# Approximate values from a learned model for materials that may not exist (not simulated directly)

ML-r²SCAN run on Zr6Ti7Al16 [Fm-3m], (111) surface finished: surface energy = 1.86 J/m2
ML-r2SCAN+rVV10 run on HgScIO6 [P312], (0001) surface finished: surface energy = 0.75 J/m2